Machine-learning estimates for real and hypothetical materials (not calculations).

With ML-r2SCAN, we obtain for Ga₃O₃N [P6₃/m, no. 176] a ΔH_f of -1.54 eV/atom.
Calculations on Mn/Mg site exchange in Mg₃Mn₂O₈ [Cmce, no. 64] (charge: 0) with ML-r2SCAN+U yield a site-exchange energy for two neighboring atoms of 1.73 eV.